# Neural-network predictions for materials that may not exist

With ML-r2SCAN meta-GGA, we obtain for Ca5ZnO6(011) [C222_1] an ionization energy of 4.3 eV.